- Ni19Ge12 (C2), Ni migration by the vacancy mechanism, path: the easiest: ML-r2SCAN on a learned potential's paths migration energy barrier 1.05 eV
- TaNiIr (No. 62), Ni vacancy migration, path: the easiest: ML-r2SCAN on a learned potential's paths migration energy barrier 1.59 eV
- calcium sulfate (No. 11), O vacancy migration, ion charge: -2, path: the easiest: ML-r2SCAN on a learned potential's paths migration energy barrier 0.52 eV
- Sc3TeS2 (No. 164), S vacancy migration, path: the easiest: ML-r2SCAN on a learned potential's paths migration energy barrier 2.09 eV
- Al3V4GaO16 (No. 88), Al vacancy migration, ion charge: 3, path: the easiest: ML-r2SCAN on a learned potential's paths migration energy barrier 2.00 eV
- C4H10HgS2 (F222), Hg migration by the interstitial mechanism, charge: 1, path: the easiest: ML-r2SCAN+rVV10 on a learned potential's paths migration energy barrier 0.40 eV
- Ba4SnTe5 (No. 79), Te vacancy migration, ion charge: -2, path: the easiest: ML-r2SCAN+rVV10 on a learned potential's paths migration energy barrier 1.29 eV
- Sr2InPd3Si4 (No. 115), Sr vacancy migration, path: the easiest: ML-r2SCAN on a learned potential's paths migration energy barrier 2.58 eV
- MgGa3Te4 (No. 164), Ga vacancy migration, ion charge: 1, path: the easiest: ML-r2SCAN on a learned potential's paths migration energy barrier 1.04 eV
- Cd6PtSe2 (No. 189), Se vacancy migration, path: the easiest: ML-r2SCAN on a learned potential's paths migration energy barrier 1.37 eV
- MgZnSe2 (P-4m2), Se migration by the interstitial mechanism, path: the easiest: ML-HSE06 on a learned potential's paths migration energy barrier 0.40 eV
- Ti6GaSi2C3 (No. 183), C vacancy migration, path: the easiest: ML-r2SCAN on a learned potential's paths migration energy barrier 3.35 eV
- MgTe (F-43m), Te migration by the vacancy mechanism, charge: 2, path: the easiest: ML-HSE06 on a learned potential's paths migration energy barrier 1.34 eV
- CaPbS2 (No. 141), Pb vacancy migration, ion charge: 2, path: the easiest: ML-HSE06 on a learned potential's paths migration energy barrier 1.65 eV
- Al3B4 (No. 71), B vacancy migration, path: the easiest: ML-r2SCAN on a learned potential's paths migration energy barrier 1.59 eV
- Zn4SeTe3 (P-43m), Zn migration by the interstitial mechanism, charge: 2, path: the easiest: ML-HSE06 on a learned potential's paths migration energy barrier 0.52 eV